Estimated by a model fitted to DFT

Within surrogate r²SCAN+rVV10, the Co2B (110) (I4/mcm)/CoSn (10-10) (P6/mmm) interface is found to have a work of separation W_sep of 3.49 J/m2.
Within surrogate r²SCAN+rVV10, Co (0001) on ZnGa2O4 (001) (spinel type) (remark: this method failed a lab check: a work of adhesion's change between two substrates) is found to have a work of separation W_sep of 1.41 J/m2.